Surrogate-model predictions

Crystal  Functional  Remark  Ideal work of separation [J/m²]
I41/amd YSi2(101) on Pm-3m SrHg(100)  estimated r2SCAN+rVV10  -  1.74
CdTe(111)B (F-43m) on a SnS(100) (Pnma) substrate  estimated r2SCAN+rVV10  -  0.43
Cs<sub>2</sub>TeBr<sub>6</sub>(111) (Fm-3m) on a LaNbO<sub>4</sub>(22-1) (C2/c) substrate  estimated r2SCAN+rVV10  -  0.42
Fm-3m ThN(100) on Aem2 Ta3S2(010)  estimated r2SCAN+rVV10  -  1.53
Ag<sub>2</sub>BaSnS<sub>4</sub>(100) (I222) on a TlInSe<sub>2</sub>(100) (I4/mcm) substrate  estimated r2SCAN+rVV10  -  0.71
I4/m Ti5Se4(100) on C2/m MgV2O6(001)  estimated r2SCAN+rVV10  this method failed a lab check: work of separation  0.94
Al(110) (Fm-3m) on a Tm(0001) (P6<sub>3</sub>/mmc) substrate  estimated r2SCAN+rVV10  -  2.71
Pnnm CuSe2(101) on P63/mmc Ru(10-10)  estimated r2SCAN+rVV10  -  3.18